Estimates, from a fitted model

For each compound: ML-estimated bulk modulus B [gigapascals]; ML-estimated formation enthalpy [eV atom⁻¹]; ML-estimated average volume per atom [Å³]
Ba2.3Sr0.7MoNbO8.5: 73 -2.96 15.16
CoH6Sr2: 48 -0.53 11.56
ScH: 80 -0.61 12.61
Ti0.92Mg0.08C0.98: 230 -0.90 10.62
Ba3Cd6Ge8Cu: 52 -0.33 24.4
CoV2TeO7: 64 -1.92 12.86
gallium(III) hydride (GaH3): 9 0.17 13.24
Co29Y3Ge4O10: 170 -0.79 11.66
Pd5In8: 100 -0.57 19.51
Pt85Co15: 260 -0.04 14.54
ScWIO3: 70 -2.40 17.36
CdFe2S4: 49 -0.60 20.8
Eu2ZnSi2: 57 -0.62 23.8
Rb0.98Cs0.02F: 28 -2.88 22.8
Ca3As9N36C (R3m): 30 0.34 15.69
GdCoO3: 180 -2.59 10.54